Machine-learning estimates, not calculations

formula  symmetry  case  theory  result
monoclinic HfO2  -  nearest-neighbor pair of an extra, interstitial copper atom and interstitial copper  ML-predicted HSE06  binding energy for Cu_i(+1) + Cu_i(+1) → Cu_i–Cu_i(+2) 0.14 eV
diamond cubic Si  -  Pt-on-Si substitution and Ba on the Si sublattice on neighbouring sites  ML-predicted HSE06  reaction energy gain for Ba_Si(+1) + Pt_Si(+1) → Ba_Si–Pt_Si(+2) 1.41 eV
β-Si3N4  -  1NN complex of the N vacancy with one Zn atom in place of a host Si atom  ML-predicted HSE06  binding energy for Zn_Si(-1) + v_N(+3) → Zn_Si–v_N(+2) 3.1 eV
HfZrO4  Pc  1NN complex of the La_Hf substitutional defect with Ga occupying one O site, an ordered alloy  estimated HSE06  binding energy (positive if they attract) (Fermi level at mid-gap) 0.98 eV
α-quartz SiO2  -  Cu on Si's site next to F on O's site  ML-estimated HSE06  energy lowering upon pairing, Cu_Si(-3) + F_O(+1) → Cu_Si–F_O(-2) 4.89 eV
InGaZnO4  P2/m  nearest-neighbor pair of a P_Ga substitution and Al in place of one Ga atom, an ordered alloy  ML-estimated HSE06  binding energy (positive if they attract) (Fermi level at the conduction band's bottom) 0.06 eV
monoclinic ZrO2  P21/c  Sn on the Zr sublattice next to the Sn-on-Zr substitution  ML-predicted HSE06  binding energy (Fermi level at the conduction band's bottom) -0.48 eV
zinc-blende ZnSe  F-43m  one S atom in place of a host Se atom with Ni at an interstitial site as its nearest neighbour  ML-predicted HSE06  complex binding energy with E_F at the valence band's top 0.05 eV
α-Al2O3  -  vacant Al site in the first coordination shell of As occupying one O site  ML-predicted HSE06  complex binding energy, As_O(+1) + v_Al(-2) → As_O–v_Al(-1) 4.22 eV
GaSb-I  -  nearest-neighbor pair of Ga on the Sb site and Ca in place of one Ga atom  estimated HSE06  energy gain upon Ca_Ga(-1) + Ga_Sb(0) + h⁺ → Ca_Ga–Ga_Sb(0) 0.52 eV
2H-AlN  -  nearest-neighbour pair of Se at a site normally held by N and the S_N substitutional defect  surrogate HSE06  binding energy (positive if they attract) (S_N(0) + Se_N(+1) → S_N–Se_N(+1)) 0.04 eV
beta-Ga2O3  -  magnesium substituting for gallium next to a copper interstitial  estimated HSE06  energy released by the reaction Mg_Ga(0) + Cu_i(+2) → Mg_Ga–Cu_i(+2) 0.6 eV